# Values estimated by a neural network for possibly hypothetical materials (not first-principles results)

formula; symmetry; functional; result
orthorhombic TmMnO₃; -; ML-HSE06; electronic permittivity 4.90
Nd4Si2O7S3; I41/amd; ML-HSE06; electronic permittivity 4.58
thallium gold iodide TlAuI₅; P1̄; ML-HSEsol; electronic permittivity 9.1
In2GaAg3S6; R-3m; ML-r2SCAN; electronic permittivity 9.2
sodium mercury telluride Na₈HgTe₄; P4/mmm; ML-r2SCAN; electronic permittivity by r2SCAN 4.96
lithium magnesium hafnium oxide Li₂MgHfO₄; I4̄m2; ML-r2SCAN; electronic permittivity 3.69
ScTaO4; I41md; ML-r2SCAN; electronic permittivity by r2SCAN 4.79
Cs8CeIn2Cl13; Pbcm; ML-r2SCAN+rVV10 and HSE06; electronic permittivity 2.66
barium lanthanum tantalum oxide Ba₂LaTaO₆; C2/m; ML-r2SCAN; electronic permittivity by r2SCAN 4.32
manganese thallium iron iodide MnTl₈FeI₁₂; P4/mnc; ML-HSE06; electronic permittivity 5.78
barium tin tantalum oxide Ba₆SnTa₄O₁₈; R3̄m; ML-r2SCAN; electronic permittivity by r2SCAN 4.31
barium calcium manganese sulfide BaCaMnS₃; Cmcm; ML-r2SCAN; electronic permittivity by r2SCAN 4.92